Surrogate-model predictions

Q: What does ML-estimated r²SCAN give for migration of the O_P–V_P pair in GaP (space group F-43m) (zinc-blende, q=+2)?
A: The migration barrier is 2.55 eV.